A single C ↔ H site swap in C7H4F2O2 [P21/c, no. 14] (charge: 0) was studied in ML-DFT (r2SCAN), where its close anti-site pair energy equals 1.42 eV. A single Ti ↔ Pt site swap in PtPdTi6 [Pm-3, no. 200] (charge: 0) was studied in ML-DFT (r2SCAN), where its close anti-site pair energy equals 1.11 eV. Within ML-r2SCAN+U, Ni and Ti on each other's sites in CaNi3Ti4O12 [P21/m] (charge: 0) is found to have a close anti-site pair energy of 0.66 eV. Sr and Ba on each other's sites in SrBa2Sb2 [P-3m1] (charge: 0) was studied in ML-DFT (r2SCAN), where its close anti-site pair energy equals 0.13 eV. Within ML-DFT (r2SCAN), a single Au ↔ Pd site swap in AuPd [P-3m1, no. 164] (charge: 0) is found to have a close anti-site pair energy of 0.22 eV. Within ML-DFT (r2SCAN), a single Al ↔ Sb site swap in Al8Sb7N [C2, no. 5] (charge: 0) is found to have a close anti-site pair energy of 2.17 eV. Within ML-r2SCAN+U, Mn and V on each other's sites in Mn2V3O8 [C2/m] (charge: 0) is found to have a close anti-site pair energy of 0.42 eV. A single B ↔ Zn site swap in Zn6Mg2B4BrO12F3 [P-1, no. 2] (charge: 0) was studied in ML-DFT (r2SCAN), where its close anti-site pair energy equals 2.17 eV. A single Cu ↔ Zn site swap in Sn2ZnCuBa [P4/nmm, no. 129] (charge: 0) was studied in ML-DFT (r2SCAN), where its close anti-site pair energy equals 0.12 eV. Within ML-r2SCAN+rVV10, a single W ↔ Mo site swap in ordered W1.5Mo0.5S7 [P3m1, no. 156] (charge: 0) is found to have a close anti-site pair energy of -0.04 eV. A single Bi ↔ Ho site swap in BiHo3K4Se8 [R-3m, no. 166] (charge: 0) was studied in ML-r2SCAN+rVV10, where its close anti-site pair energy equals 0.02 eV. A single Sn ↔ Co site swap in Sn4CoPb [P4/mmm, no. 123] (charge: 0) was studied in ML-DFT (r2SCAN), where its close anti-site pair energy equals 1.95 eV. Ag and Po on each other's sites in Li4Ag2PoTe2 [P-3m1] (charge: 0) was studied in ML-r2SCAN+rVV10, where its close anti-site pair energy equals 2.86 eV. Within ML-DFT (r2SCAN), a single Co ↔ Mn site swap in TaMnCo2 [Fm-3m, no. 225] (charge: 0) is found to have a close anti-site pair energy of 0.54 eV. Sn and Te on each other's sites in Sn5Te3Se2 [I-4m2] (charge: 0) was studied in ML-DFT (r2SCAN), where its close anti-site pair energy equals 1.06 eV. Sn and Ca on each other's sites in Ca8Zn2Sn [Imm2] (charge: 0) was studied in ML-DFT (r2SCAN), where its close anti-site pair energy equals 1.97 eV.